Estimates, from a fitted model

# ML-estimated fundamental band gap [eV]; ML-estimated melting temperature T_m [K]
Cu8Sn0.02Ge0.98S6 is 1.40 1300
Cs2Bi2Cl6 (cesium bismuth chloride) is 2.09 770
Mn3P1.2As0.8O8 is 4.25 1400
H1.92K0.08O is 7.11 360
Zn0.98Co0.02Te (zinc cobalt telluride) is 2.23 1500
SrSb2S4 is 1.78 960
Li2CdSiSe4 is 2.82 1100
IrTe3 is 0.23 1400
Cs4HgSe3.77S0.23HO0.5 is 1.78 740
OsGe0.7Si0.3 is 0.51 1800
Sc3SnSbS7 is 1.56 1400
O7Nb2Yb2 is 2.88 2300
K0.9Cs0.1Cl is 8.25 980
Tl7CrSn3S11 (thallium chromium tin sulfide) is 1.52 870
Al2Mg2Se2S3 is 3.58 1400
Cd5Zn3Rb4GeAs8 is 0.82 1100